Surrogate-model predictions

Compound & Method & Remark & Ideal work of separation [J/m^2] \\
\hline
CrSi$_2$ (10-10) deposited on SrSe (100) & ML-predicted r2SCAN+rVV10 & - & 1.01 \\
CoPt (001) deposited on In (110) & ML-predicted r2SCAN+rVV10 & - & 2.88 \\
TiGa$_3$ (001) deposited on Cu$_2$HgGeS$_4$ (001) & ML-predicted r2SCAN+rVV10 & this method failed a lab check: work of separation & 1.91 \\
orthorhombic SrZrO$_3$ (010) deposited on tetragonal BaTiO$_3$ (100) & ML-predicted r2SCAN+rVV10 & - & 3.09 \\
Ni (111) deposited on MoP (10-11) & ML-predicted r2SCAN+rVV10 & - & 4.26 \\
I41/a CaZnF4(101) on P63mc CdS(11-20) & ML-predicted r2SCAN+rVV10 & - & 0.6 \\
NbSi$_2$ (0001) deposited on Rh (111) & ML-predicted r2SCAN+rVV10 & - & 5.43 \\
HfSiS (001) deposited on YSi (111) & ML-predicted r2SCAN+rVV10 & - & 0.9 \\